Output of a DFT surrogate for known or invented materials (not first-principles results):

an ML model of the study of a defect (r²SCAN+rVV10, against HSE06's band edges) run on CaCdTe₂ (R-3m), F substitutional on Te (F_Te) (remark: further charges may be stable) finished: defect formation energy at mid-gap under the most favorable growth conditions = 1.3 eV
ML-r²SCAN with HSE06 band edges run on Cs₅BiMo₄O₁₆ (C2/c), N substitutional on O (N_O), in the growth that favours it most (remark: further charges may be stable) finished: ΔHf (EF = E_VBM + Eg/2) = 2.7 eV
ML-r²SCAN+rVV10 with HSE06 band edges run on KDyS₂ (R-3m), Cl substitutional on S (Cl_S), in the growth that favours it most (remark: further charges may be stable) finished: ΔHf (EF = E_VBM + Eg/2) = -0.5 eV
ML-r²SCAN+rVV10 with HSE06 band edges run on Sr₂TcS₂(SH)₂·4H₂O (P-1), S vacancy defect (v_S), in the growth that favours it most (remark: further charges may be stable) finished: ΔHf (EF = E_VBM + Eg/2) = 1.7 eV
an ML model of the study of a defect (r²SCAN, against HSE06's band edges) run on In₂AlP₃ (I-4m2), Ir substitutional on In (Ir_In) (remark: further charges may be stable) finished: defect formation energy at mid-gap under the most favorable growth conditions = 3.0 eV
ML-r²SCAN+rVV10 with HSE06 band edges run on Sb₂AsS₂ (C2/m), H interstitial (Hᵢ), in the growth that favours it most (remark: further charges may be stable) finished: ΔHf (EF = E_VBM + Eg/2) = 1.3 eV
ML-r²SCAN+rVV10 with HSE06 band edges run on Li3Bi2ScS6 (C2/m), Sc on Bi's site, in the growth that favours it most (remark: further charges may be stable) finished: ΔHf (EF = E_VBM + Eg/2) = 0.0 eV
ML-r²SCAN with HSE06 band edges run on Sr6SnNb4O18 (I-4m2), Nd on Sr's site, in the growth that favours it most (remark: further charges may be stable) finished: ΔHf (EF = E_VBM + Eg/2) = -1.1 eV
ML-r²SCAN with HSE06 band edges run on orthorhombic rubidium calcium fluoride, Sn substitutional on F (Sn_F), in the growth that favours it most (remark: further charges may be stable) finished: ΔHf (EF = E_VBM + Eg/2) = 2.8 eV
ML-r²SCAN with HSE06 band edges run on Mg₂SnSiP₄ (I-4), N substitutional on P (N_P), in the growth that favours it most (remark: further charges may be stable) finished: ΔHf (EF = E_VBM + Eg/2) = 1.8 eV
ML-r²SCAN+rVV10 with HSE06 band edges run on Nb₂S₉ (P-1), Al substitutional on S (Al_S), in the growth that favours it most (remark: further charges may be stable) finished: ΔHf (EF = E_VBM + Eg/2) = 2.3 eV
an ML model of the study of a defect (r²SCAN+rVV10, against HSE06's band edges) run on Ba₂CaBi₂ (Pnma), Zn interstitial (Znᵢ) (remark: further charges may be stable) finished: defect formation energy at mid-gap under the most favorable growth conditions = 1.2 eV
ML-r²SCAN+rVV10 with HSE06 band edges run on Y2TeSeO (P-1), Gd on Se's site, in the growth that favours it most (remark: further charges may be stable) finished: ΔHf (EF = E_VBM + Eg/2) = 2.7 eV
ML-r²SCAN+rVV10 with HSE06 band edges run on LiMgAs (I-4m2), Tm substitutional on Li (Tm_Li), in the growth that favours it most (remark: further charges may be stable) finished: ΔHf (EF = E_VBM + Eg/2) = 1.0 eV
an ML model of the study of a defect (r²SCAN, against HSE06's band edges) run on Cs2LiAlSb2 (Ibam), interstitial Cu (remark: further charges may be stable) finished: defect formation energy at mid-gap under the most favorable growth conditions = 1.2 eV
ML-r²SCAN with HSE06 band edges run on La2O3 (Ia-3), N on O's site, in the growth that favours it most (remark: further charges may be stable) finished: ΔHf (EF = E_VBM + Eg/2) = 1.4 eV